Within ML-r²SCAN+rVV10, a neutral vacancy on the Te sublattice (VTe) in Si4H20ZrN4Te2 (No. 15) (Te-rich) is found to have a formation energy of 1.37 eV.

Within ML-DFT-r2SCAN, a neutral vacancy on the Al sublattice (VAl) in Pb3AlZr5 (No. 193) (Al-rich) is found to have a formation energy of 1.95 eV.

Within ML-DFT-r2SCAN, a neutral vacancy on the N sublattice (VN) in MgZr8Si7N16 (No. 82) (N-rich) is found to have a formation energy of 2.72 eV.

Within ML-DFT-r2SCAN, a neutral O vacancy in CsLaPdO3 (C2/m) (O-rich) is found to have a formation energy of 2.71 eV.

Within ML-DFT-r2SCAN, a neutral vacancy on the Ta sublattice (VTa) in Ta3ZnO6 (No. 65) (Ta-rich) is found to have a formation energy of 1.53 eV.

Within ML-DFT-r2SCAN, a neutral vacancy on the Ge sublattice (VGe) in GaNi2Sc4Ge4 (No. 12) (Ge-rich) is found to have a formation energy of 2.28 eV.

Within ML-DFT-r2SCAN, a neutral vacancy on the Pd sublattice (VPd) in NbPd3S4 (No. 215) (Pd-rich) is found to have a formation energy of 0.76 eV.

Within ML-DFT-r2SCAN, a neutral vacancy on the O sublattice (VO) in Ba5As3O (No. 140) (O-rich) is found to have a formation energy of 5.91 eV.